Pb0.87Sn0.13Te features an ML-estimated dielectric constant of 370.

Likewise, Eu6Ge2O10Te3 possesses an ML-estimated dielectric constant of 10.2.

The accepted ML-estimated zero-frequency dielectric constant of Dy2Mg2O5 is 25.9.

ML-estimated ε_0 (AsO5SbSr): 12.1

Yes — the room-temperature ML-estimated static relative permittivity of Ca4Gd3LaO10 is 26.9.

Typical ML-estimated static dielectric constant ε(0) of O3Ta: 33

Sb2BrCl13 / ML-estimated static dielectric constant / 4.2

Lab notebook, p. 12: Ca6Mg3O23Si7, ML-estimated static dielectric constant = 13.2